cubic Al3Sn3GeRh in Fd-3m | ML-r2SCAN | energy of formation -0.1 eV per atom
triclinic Al3InZnAs4O in P1 | ML-HSE06 | energy of formation -0.8 eV per atom
La2Mg3Al in R-3m | ML-r2SCAN | energy of formation -0.2 eV per atom
orthorhombic Pd2Sn8La3SrC6 in Pnma | ML-r2SCAN | energy of formation -0.4 eV per atom